A fitted model's guesses (not first-principles results).

Calculations on the a-Si0.5Tm0.5O1.5N0.17–GaN interface with ML-r2SCAN with hybrid band edges (remark: a learned potential made the glass; this method failed a lab check; 4f levels left out) yield an electron barrier of 2.65 eV. Calculations on the a-P0.8La0.2O2.3–ML MoS2 interface with ML-r2SCAN with hybrid band edges (remark: a learned potential made the glass; this method failed a lab check) yield an electron barrier of 3.38 eV. With ML-r2SCAN with hybrid band edges, we obtain for the a-Al0.8Hf0.2O1.6–Si interface (remark: a learned potential made the glass; this method failed a lab check) an electron barrier of 1.62 eV. Calculations on amorphous Hf0.8Ti0.2O2 on Ge with ML-r2SCAN with hybrid band edges (remark: a learned potential made the glass; this method failed a lab check) yield an electron barrier of 2.11 eV. With ML-r2SCAN with hybrid band edges, we obtain for amorphous Ta0.6Zr0.4O2.3 on 4H-SiC (remark: a learned potential made the glass; this method failed a lab check) an electron barrier of 0.33 eV. With ML-r2SCAN with hybrid band edges, we obtain for the a-Zr0.9Sn0.1S2–GaN interface (remark: a learned potential made the glass; this method failed a lab check) an electron barrier of 0.70 eV. Calculations on amorphous Al0.9Ho0.1O0.91Si0.39 on GaN with ML-r2SCAN with hybrid band edges (remark: a learned potential made the glass; this method failed a lab check; 4f levels left out) yield an electron barrier of 2.29 eV. With ML-r2SCAN with hybrid band edges, we obtain for the a-Si0.8Ti0.2O1.71N0.19–GaN interface (remark: a learned potential made the glass; this method failed a lab check) an electron barrier of 2.30 eV. Calculations on the a-GaO0.91N0.39–In2AsP interface with ML-r2SCAN with hybrid band edges (remark: a learned potential made the glass; this method failed a lab check) yield an electron barrier of 0.77 eV. With ML-r2SCAN with hybrid band edges, we obtain for amorphous Y1O0.91N0.39 on GaN (remark: a learned potential made the glass; this method failed a lab check) an electron barrier of 0.75 eV. Calculations on the a-Pr0.7Ba0.3O0.82N0.35–GaN interface with ML-r2SCAN with hybrid band edges (remark: a learned potential made the glass; this method failed a lab check; 4f levels left out) yield an electron barrier of 0.22 eV. With ML-r2SCAN with hybrid band edges, we obtain for the a-Ba0.7Y0.3O1.15–GaN interface (remark: a learned potential made the glass; this method failed a lab check) an electron barrier of 1.04 eV. With ML-r2SCAN with hybrid band edges, we obtain for amorphous Mg0.9As0.1O1.15 on Si (remark: a learned potential made the glass; this method failed a lab check) an electron barrier of 1.20 eV. With ML-r2SCAN with hybrid band edges, we obtain for the a-La0.7Hf0.3ON0.43–4H-SiC interface (remark: a learned potential made the glass; this method failed a lab check) an electron barrier of -0.02 eV. With ML-r2SCAN with hybrid band edges, we obtain for the a-Mg2Si2O7–ML MoS2 interface (remark: a learned potential made the glass; this method failed a lab check) an electron barrier of 2.89 eV. With ML-r2SCAN with hybrid band edges, we obtain for the a-Al0.8Ga0.2O1.5–GaAs interface (remark: a learned potential made the glass; this method failed a lab check) an electron barrier of 1.49 eV. Calculations on the a-AlInO3–4H-SiC interface with ML-r2SCAN with hybrid band edges (remark: a learned potential made the glass; this method failed a lab check) yield an electron barrier of -1.37 eV. Calculations on amorphous Pr0.9Ga0.1O0.91N0.39 on 4H-SiC with ML-r2SCAN with hybrid band edges (remark: a learned potential made the glass; this method failed a lab check; 4f levels left out) yield an electron barrier of -0.45 eV. With ML-r2SCAN with hybrid band edges, we obtain for the a-P0.6Ga0.4O2.1–GaN interface (remark: a learned potential made the glass; this method failed a lab check) an electron barrier of 3.23 eV. With ML-r2SCAN with hybrid band edges, we obtain for the a-Ti0.6Y0.4O1.8–ML WSe2 interface (remark: a learned potential made the glass; this method failed a lab check) an electron barrier of 0.81 eV. Calculations on the a-HfZnO3–4H-SiC interface with ML-r2SCAN with hybrid band edges (remark: a learned potential made the glass; this method failed a lab check) yield an electron barrier of -0.15 eV. Calculations on the a-Zr0.6Tm0.4O1.8–4H-SiC interface with ML-r2SCAN with hybrid band edges (remark: a learned potential made the glass; this method failed a lab check; 4f levels left out) yield an electron barrier of 0.34 eV. Calculations on the a-Al0.7Nb0.3O1.8–ML MoS2 interface with ML-r2SCAN with hybrid band edges (remark: a learned potential made the glass; this method failed a lab check) yield an electron barrier of 1.32 eV. With ML-r2SCAN with hybrid band edges, we obtain for the a-Nd0.7La0.3O1.5–4H-SiC interface (remark: a learned potential made the glass; this method failed a lab check; 4f levels left out) an electron barrier of -0.18 eV. Calculations on the a-Mg0.8Zr0.2O1.2–InGaAs2 interface with ML-r2SCAN with hybrid band edges (remark: a learned potential made the glass; this method failed a lab check) yield an electron barrier of 2.58 eV. Calculations on the a-La0.7Hf0.3O1.65–Si interface with ML-r2SCAN with hybrid band edges (remark: a learned potential made the glass; this method failed a lab check) yield an electron barrier of 1.84 eV. With ML-r2SCAN with hybrid band edges, we obtain for amorphous DyBO3 on monolayer MoS2 (remark: a learned potential made the glass; this method failed a lab check; 4f levels left out) an electron barrier of 3.34 eV. With ML-r2SCAN with hybrid band edges, we obtain for the a-Hf0.9Ta0.1O1.49N0.37–InP interface (remark: a learned potential made the glass; this method failed a lab check) an electron barrier of 2.07 eV. Calculations on the a-Ho0.5Ba0.5O1.07N0.12–GaN interface with ML-r2SCAN with hybrid band edges (remark: a learned potential made the glass; this method failed a lab check; 4f levels left out) yield an electron barrier of 0.89 eV. With ML-r2SCAN with hybrid band edges, we obtain for the a-Ti0.7Hf0.3O1.22N0.52–GaN interface (remark: a learned potential made the glass; this method failed a lab check) an electron barrier of 0.23 eV. Calculations on the a-La0.8Zr0.2O0.97N0.42–GaN interface with ML-r2SCAN with hybrid band edges (remark: a learned potential made the glass; this method failed a lab check) yield an electron barrier of 0.87 eV. Calculations on the a-Al2Sr2O5–GaN interface with ML-r2SCAN with hybrid band edges (remark: a learned potential made the glass; this method failed a lab check) yield an electron barrier of 1.96 eV.